Estimated by a model fitted to DFT

## alpha-Al<sub>2</sub>O<sub>3</sub>, Cl–Li complex (Cl<sub>O</sub>–Li<sub>i</sub>)
estimated DFT-HSE06 results
remark: shallow levels aren't counted
transition level below conduction band (+2/0): 1.19 eV

## 4H-SiC, Cl–F complex (Cl<sub>i</sub>–F<sub>i</sub>)
ML-DFT-HSE06 results
binding energy (positive if they attract) (between neutral defects): 4.37 eV

## baddeleyite (ZrO<sub>2</sub>), Be–vacancy complex (Be<sub>Zr</sub>–Va<sub>Zr</sub>)
ML-predicted DFT-HSE06 results
binding energy (positive if they attract) (Be_Zr(-1) + v_Zr(0) → Be_Zr–v_Zr(-1)): 1.34 eV

## HfO<sub>2</sub> (No. 29), Nb–Sr complex (Nb<sub>Hf</sub>–Sr<sub>Hf</sub>)
ML-DFT-HSE06 results
binding energy (positive if they attract) (Nb_Hf(-3) + Sr_Hf(-2) → Nb_Hf–Sr_Hf(-5)): -0.58 eV

## wurtzite GaN (P63mc), Mo on Ga's site next to interstitial Ga
ML-DFT-HSE06 results
remark: shallow levels aren't counted
transition level above valence band (+2/+1): 2.09 eV